Surrogate-model predictions

According to estimated r2SCAN+rVV10, BaAg5 (11-21) grown on NbP (001) has a separation work of 2.46 J/m^2.

According to estimated r2SCAN+rVV10, Mo2C (010) grown on LiTa3O8 (010) (remark: this method failed a lab check: work of separation) has a separation work of 2.93 J/m^2.